Neither calculated nor measured, every value below is a machine-learned model's estimate of what the named method would find. Some random noise has been added.

We consider one Ni atom in an interstitial position at an interface site in the Au2Ga (relaxed from COD 1510410)/Si(001) stack (remark: an idealized interface), for which the estimated r2SCAN best-site segregation energy is about -1.12 eV.
Evaluating the best-site segregation energy (interface minus semiconductor interior) for a single Al atom replacing Si at the junction of CaGe and Si(001) (remark: an idealized interface) with estimated r2SCAN gives about -1.1 eV.
Question: For the copper-barium pair (Cu_{Si}–Ba_{Si}) in silicon-I, what is the association energy for neutral pair from neutral constituents (> 0 is attractive) in estimated HSE06? Answer: 2.2 eV.
In this work, the binding energy for neutral defects (energy cost of separating the pair) for the chlorine–molybdenum complex (Cl_Ge–Mo_Ge) in Ge at the estimated HSE06 level is 1.94 eV.
Next is As at a site normally held by Si at an interface site in the HfGe/Si(111) stack (remark: an idealized interface), where estimated r2SCAN puts the bulk-to-interface transfer energy (dopant energy at the best interface site minus that in the semiconductor) at -0.3 eV.
The stepwise interstitial binding energy that estimated HSE06 assigns to Ni at an interstitial site held at a vacant site bordered by four Bi in substitutional positions in diamond-cubic Ge (remark: all defects neutral) is about 0.86 eV.
System: a film of In(101) on HfSi(111) with 1 ML of C at the interface (remark: this method has passed no lab check, and failed one on pairs that react); functional: estimated r2SCAN+rVV10; interfacial work of separation (both surfaces relaxed, impurity retained by the one that binds it more strongly): 1.0 J m⁻².
Method: estimated r2SCAN; property: bulk-to-interface transfer energy (dopant energy at the best interface site minus that in the semiconductor); structure: an interface between Ir2Si and Ge(111) containing interstitial Sc (remark: an idealized interface); value: -3.2 eV.
Question: For the Ta-Au pair (Ta_i–Au_i) in θ-Al2O3, what is the pair binding energy (positive = bound) for neutral defects in estimated HSE06? Answer: about 2.08 eV.
If estimated r2SCAN is used for the In(101)/TaN-ended Ta2N(11-21) interface with 5.9 N atoms per square nanometre (remark: not checked against measurements), the resulting work of adhesion (energy per area to part the interface into relaxed surfaces, leaving the impurity where the energy is lower) is 0.4 J m⁻².
With the estimated HSE06 functional, the binding energy of the added interstitial for the complex formed when Ag at an interstitial site joins a monovacancy with three Zn substituted in its first shell in germanium (remark: all defects neutral) works out to about 2.77 eV.
Note on the Al_Si–B_i complex in silicon (Si): E_b (energy cost of separating the pair) for neutral pair from neutral constituents with estimated HSE06 is 2.21 eV.
Note that the estimated r2SCAN segregation energy (energy change on moving the dopant from inside the semiconductor to its most stable interface site) for a single Mn interstitial where HfGe2 meets Si(110) (remark: an idealized interface) is -1.9 eV.
Question: For the vacancy-dopant cluster S2V in α-Ge after capturing one Li atom in an interstitial position (remark: all defects neutral), what is the binding energy of the added interstitial in estimated HSE06? Answer: 2.4 eV.
For one vanadium atom in an interstitial position at the interface of Si(111) with an overlayer of Pt2Si (ThH2 type) (remark: an idealized interface), estimated r2SCAN gives the segregation energy as -2.1 eV.
What does estimated r2SCAN give for the relaxed work of separation (impurity left on the energetically preferred surface) of a layer of Cu(001) on a substrate of MoSi2(001) with 11.7 atoms of B per square nanometre sandwiched between them (remark: not checked against measurements)? about 2.58 J m⁻².
This section concerns the complex formed by a gallium vacancy and palladium at an interstitial site in GaAs, whose binding energy (positive if they attract) (between neutral defects) in estimated HSE06 is 3.4 eV.
